Compound	Space group	Theory	Remark	Result
Lu35BiMo6O72	P1	ML-r2SCAN	-	E_form -3.47 eV/atom
BaF2(111) [Fm-3m] deposited on Mg3Sb2(0001) [P-3m1], fit 3	-	ML-r2SCAN+rVV10	this method failed a lab check	work of separation per unit area 0.79 J m⁻²
MgCdGe2As4 (110)	I-4, #82	ML-r2SCAN	-	E_surf 0.64 J m⁻²
amorphous Ge38Ga7Se38Te17	-	ML-HSE06	a learned potential made the glass	estimated bandgap energy with band tails omitted 1.70 eV